AgScS<sub>2</sub> (silver scandium sulfide) (No. 122) | ML-r²SCAN (remark: without LO-TO splitting) | ω<sub>max</sub>(Γ): 362 cm-1
LaRhAs (lanthanum rhodium arsenide) (No. 194) | ML-r²SCAN (remark: without LO-TO splitting) | ω<sub>max</sub>(Γ): 223 cm-1